Output of a DFT surrogate for known or invented materials

When a film of trigonal Ta2C(01-11) on tetragonal PdS(001) is calculated with ML-r²SCAN+rVV10, the interface dipole is -0.78 eV.

When a film of tetragonal Cu2WS4(001) on tetragonal MgSb2O6(001) is calculated with ML-r²SCAN+rVV10, the interface dipole is -1.24 eV.

When a film of cubic KI(100) on cubic SrO(100) is calculated with ML-r²SCAN+rVV10, the interface dipole is 0.35 eV.

When a film of rhombohedral Al2O3(0001) on tetragonal SrO2(001) is calculated with ML-r²SCAN+rVV10, the interface dipole is 0.70 eV.

We ran ML-r²SCAN+rVV10 on P63/mmc Tc(0001) on R-3 MgPdF6(01-12) and found that its interface dipole is -2.92 eV.

We ran ML-r²SCAN+rVV10 on a film of monoclinic Bi2O3(010) on cubic RbH(100) and found that its interface dipole is 1.15 eV.

When a film of cubic PtSn2(111) on rhombohedral Ba3Nb2O8(01-12) is calculated with ML-r²SCAN+rVV10, the interface dipole is 1.46 eV.

When a film of rhombohedral LaAlO3(01-12) on cubic SrMnO3(100) is calculated with ML-r²SCAN+rVV10, the interface dipole is -2.60 eV.

We ran ML-r²SCAN+rVV10 on a film of monoclinic Pd5B2(100) on monoclinic InNbO4(110) and found that its interface dipole is 0.01 eV.

When Pmc21 AlGaN2(100) [wurtzite (11-20)] on I4/mmm La2O2Te(103) is calculated with ML-r²SCAN+rVV10, the interface dipole is 1.09 eV.

We ran ML-r²SCAN+rVV10 on Cmcm La3TaO7(100) on Pnnm RuAs2(010) and found that its interface dipole is -2.08 eV.

When a film of cubic Cu3VS4(110) on trigonal La2O3(0001) is calculated with ML-r²SCAN+rVV10, the interface dipole is 0.47 eV.

We ran ML-r²SCAN+rVV10 on a film of cubic VN(100) on cubic ZrO2(110), fit 2 and found that its interface dipole is 0.80 eV.

We ran ML-r²SCAN+rVV10 on a film of cubic NaCl(100) on monoclinic Pb2O3(10-1) and found that its interface dipole is -0.14 eV.

When a film of cubic ScNiSb(100) on cubic GaP(100) is calculated with ML-r²SCAN+rVV10, the interface dipole is -1.16 eV.

When R-3c Fe2O3(01-12) on P2/c Lu2WO6(100) is calculated with ML-r²SCAN+rVV10, the interface dipole is 0.62 eV.

When a film of trigonal SrMg2N2(0001) on orthorhombic Al2TiO5(010) is calculated with ML-r²SCAN+rVV10, the interface dipole is -1.87 eV.

When a film of tetragonal BaWO4(001) on cubic Si(100) is calculated with ML-r²SCAN+rVV10, the interface dipole is -1.81 eV.

We ran ML-r²SCAN+rVV10 on a film of tetragonal ZrO2(001) on orthorhombic CdP2(100) and found that its interface dipole is 0.23 eV.

We ran ML-r²SCAN+rVV10 on P42/nmc HfO2(001) on Fm-3m SrPo(100) and found that its interface dipole is 0.36 eV.

When a film of tetragonal Zr3GeO8(001) on trigonal AlPO4(10-10) is calculated with ML-r²SCAN+rVV10, the interface dipole is -0.96 eV.

When a film of cubic YNi2(110) on tetragonal GeO2(110) is calculated with ML-r²SCAN+rVV10, the interface dipole is -2.30 eV.

We ran ML-r²SCAN+rVV10 on Pmn21 Cu2ZnSiS4(110) on P-4m2 AlGaAs2(112) [zincblende (110)] and found that its interface dipole is -0.13 eV.

When a film of monoclinic Nb2Se(001) on cubic MgO(100) is calculated with ML-r²SCAN+rVV10, the interface dipole is 0.83 eV.